# Values estimated by a neural network (not first-principles results)

ML-r2SCAN+rVV10 run on Cd(0001)/Ni₂B(101) stack (remark: this method failed a lab check) finished: W_sep = 2.5 J m-2
ML-r2SCAN+rVV10 run on CoAl(110)/NaCl(110) stack (remark: this method failed a lab check) finished: W_sep = 0.5 J m-2
ML-r2SCAN+rVV10 run on Be(0001)/Ti-ended Ti₃SiC₂(0001) stack (remark: this method failed a lab check) finished: W_sep = 4.4 J m-2
ML-r2SCAN+rVV10 run on Cr(110)/Pb-ended PbTiO₃(100) stack (remark: this method failed a lab check) finished: W_sep = 1.3 J m-2
ML-r2SCAN+rVV10 run on In(101)/Al-ended V₂AlC(0001) stack (remark: this method failed a lab check) finished: W_sep = 1.6 J m-2
ML-r2SCAN+rVV10 run on Ag(001)/TaB(101) stack (remark: this method failed a lab check) finished: W_sep = 2.5 J m-2
ML-r2SCAN+rVV10 run on Li(110)/Ti-ended CaTiO₃(010) stack (remark: this method failed a lab check) finished: W_sep = 1.8 J m-2
ML-r2SCAN+rVV10 run on Pt(001) on LaAlO3(10−14) (rhombohedral perovskite structure) (remark: this method failed a lab check) finished: W_sep = 1.5 J m-2
ML-r2SCAN+rVV10 run on Tl(0001) on HfSi(210) (FeB structure) (remark: this method failed a lab check) finished: W_sep = 1.3 J m-2
ML-r2SCAN+rVV10 run on TiAl(101)/corundum-structured In₂O₃(11−20) stack (remark: this method failed a lab check) finished: W_sep = 3.4 J m-2
ML-r2SCAN+rVV10 run on AgMg(110)/Ta₂Si(101) stack (remark: this method failed a lab check) finished: W_sep = 2.6 J m-2
ML-r2SCAN+rVV10 run on Bi(0001)/Pt₂Si(112) stack (remark: this method failed a lab check) finished: W_sep = 1.2 J m-2